| Crystal | Theory | Remark | Tensile modulus [GPa] |
|---|---|---|---|
| non-crystalline Te-In-Ag (24 at.% In and 7 at.% Ag, balance Te) | ML-r2SCAN+rVV10 | a learned potential made the glass | 26.1 |
| amorphous Si97Al3 oxynitride with 62% N | ML-r2SCAN+rVV10 | a learned potential made the glass | 192 |
| amorphous In63Sn26Zr11 oxide | ML-r2SCAN+rVV10 | a learned potential made the glass | 115 |
| non-crystalline Se-S-Al-Ga (23 at.% S, 22 at.% Al and 18 at.% Ga, balance Se) | ML-r2SCAN+rVV10 | a learned potential made the glass | 42.5 |
| non-crystalline silicon boron phosphorus oxide (B/(Si+B+P) = 0.22, P/(Si+B+P) = 0.15) | ML-r2SCAN+rVV10 | a learned potential made the glass | 52.0 |
| non-crystalline Ge-S-Te (29 at.% S and 19 at.% Te, balance Ge) | ML-r2SCAN+rVV10 | a learned potential made the glass | 34.3 |
| amorphous W oxynitride with 18% N | ML-r2SCAN+rVV10 | a learned potential made the glass | 59 |
| amorphous La41Zn38Si21 oxide | ML-r2SCAN+rVV10 | a learned potential made the glass | 80 |
| non-crystalline zinc hafnium zirconium oxide (Hf/(Zn+Hf+Zr) = 0.27, Zr/(Zn+Hf+Zr) = 0.13) | ML-r2SCAN+rVV10 | a learned potential made the glass | 111 |
| non-crystalline B-Si-Se (31 at.% Si and 25 at.% Se, balance B) | ML-r2SCAN+rVV10 | a learned potential made the glass | 84 |
| non-crystalline SiC0.515 (2.563 g/cc) | ML-r2SCAN+rVV10 | a learned potential made the glass | 188 |
| amorphous C61Ca26N10Si3 at 3.049 g/cm³ | ML-r2SCAN+rVV10 | a learned potential made the glass | 243 |